Formula; Theory; Remark; Effective work function [eV]
BeAu3 on amorphous ZrO2; ML-r²SCAN; "a learned potential made the glass; this method failed a lab check"; 4.20
crystalline TiTa gate on amorphous HfO2, with 7 O/nm² at the interface; ML-r²SCAN; "a learned potential made the glass; this method failed a lab check"; 3.78
Ir3Si on amorphous Al2O3 with 4.5 O/nm² between them; ML-r²SCAN; "a learned potential made the glass; this method failed a lab check"; 5.48
NiSi3 on amorphous Al2O3 with 4.5 O/nm² between them; ML-r²SCAN; "a learned potential made the glass; this method failed a lab check"; 4.18